Compound  Functional  Remark  Result
a-Si$_{0.56}$Sr$_{0.44}$O$_{1.56}$  ML-r2SCAN  a learned potential made the glass  ΔE$_{form}$ -3.13 eV atom⁻¹
amorphous C23N30Si23H24 at 2.571 g/cm³  ML-r2SCAN+rVV10  a learned potential made the glass  E-modulus 195 GPa